Estimates from a network trained on simulations (not calculations):

- Ga0.375Al0.625Sb/Ga0.8125In0.1875Sb heterojunction on GaAs0.125Sb0.875(001): ML-HSE06 with spin–orbit coupling (remark: this method failed a lab check) hole barrier from the first layer into the second -0.34 eV
- InP/ZnTe0.625S0.375 heterojunction on GaP(001): ML-HSE06 with spin–orbit coupling (remark: this method failed a lab check) hole barrier from the first layer into the second -0.23 eV
- Sn0.0625Ge0.9375/ZnSe heterojunction on GaAs(001): ML-HSE06 with spin–orbit coupling (remark: this method failed a lab check) hole barrier from the first layer into the second 1.63 eV
- In0.5625Ga0.4375As0.6875Sb0.3125/Al0.125Ga0.875As0.875Sb0.125 heterojunction on In0.6875Ga0.3125As(001): ML-HSE06 with spin–orbit coupling (remark: this method failed a lab check) hole barrier from the first layer into the second 0.12 eV
- Ga0.625In0.375P/In0.125Al0.25Ga0.625P heterojunction on GaAs(001): ML-HSE06 with spin–orbit coupling (remark: this method failed a lab check) hole barrier from the first layer into the second 0.04 eV
- MgS0.875Se0.125/Al0.5Ga0.5As on Al0.0625Ga0.9375As0.625Sb0.375(001): ML-HSE06 with spin–orbit coupling (remark: this method failed a lab check) hole barrier from the first layer into the second -2.12 eV
- ZnSe/AlSb on InAs(001): ML-HSE06 with spin–orbit coupling (remark: this method failed a lab check) hole barrier from the first layer into the second -0.93 eV
- Ga0.8125In0.1875P/In0.125Al0.5625Ga0.3125As0.75P0.25 heterojunction on GaP(001): ML-HSE06 with spin–orbit coupling (remark: this method failed a lab check) hole barrier from the first layer into the second -0.21 eV